# Predictions of a model fitted to DFT for known or invented materials (not calculations)

- arsenic (As) (Fm3̄m, no. 225), interstitial As (Asᵢ) diffusion, path: the easiest: ML-r2SCAN on a learned potential's paths barrier height for migration 0.1 eV
- ZnMgGe₂Se₂S₄ (P2₁2₁2₁, no. 19), interstitial Zn (Znᵢ) diffusion, ion charge: 2, path: the easiest: ML-r2SCAN+rVV10 on a learned potential's paths barrier height for migration 0.6 eV